ML estimates for real and hypothetical materials:

Compound; Space group; Theory; Unscreened Drude ħω_p [eV]
SrNi₄Ga; No. 65; ML-r²SCAN; 3.7
Nb8Cd2SiSn2PC2; P4/mmm; ML-r²SCAN; 3.1
TiNbCr; No. 42; ML-r²SCAN; 3.7
Ba₃Pt₄Cr₄; No. 71; ML-r²SCAN; 2.1
Pr3C2Ga; Cmmm; ML-r²SCAN; 2.6
Mg₂Cu₇Al₁₂; No. 174; ML-r²SCAN; 4.8
La2Ni4AlP3; P-4m2; ML-r²SCAN; 3.8
La₉Sc₃Sn₂Ge₄Se₆; No. 12; ML-r²SCAN; 1.9